At the ML-r²SCAN level, Sn2Hf3N2 [R-3m] shows a room-temperature resistivity of 25.7 μΩ·cm.
At the ML-r²SCAN level, amorphous Sn52Ga21Zn16Si11 oxide (remark: a learned potential made the glass) shows a static k value of 12.8.
According to ML-r²SCAN with HSE06 band edges, N replacing O in MgBaTe2O7 [Ama2] (at the chemical potential limit most favorable to the defect) (remark: further charges may be stable) has a formation energy with the Fermi level at midgap of 3.93 eV.
According to ML-r²SCAN+rVV10, a-SiMgAlOx (Si:Mg:Al = 88:8:4) (remark: a learned potential made the glass) has a Young's modulus of elasticity of 71 GPa.
According to an ML model of the study of adsorption in HSE06+D4 (starting from r²SCAN's structures), the (1 0 0) facet of ZnSnN2 (zinc tin nitride) [Pna2_1] has a ΔE_ads of O (HSE06-D4) of 2.07 eV.
At the ML-r²SCAN level, an amorphous SiO2–HfO2 dielectric stack incorporating a layer of P–Ac–O with cation fractions of 75% P and 25% Ac (remark: a learned potential made the glass; this method failed a lab check; the HfO2 is largely crystalline) shows a gate threshold voltage shift of -0.536 V.
At the ML-r²SCAN level, a BaSi contact on ZnO(0001) shows an interface energy per unit area of -2.24 J/m^2.
According to ML-r²SCAN, amorphous SiO2/HfO2 with an oxide layer of 50% Ag and 50% Y, at 10.9×10¹⁴ cations/cm² (remark: a learned potential made the glass; this method failed a lab check; the HfO2 is largely crystalline) has a gate threshold voltage shift of -0.855 V.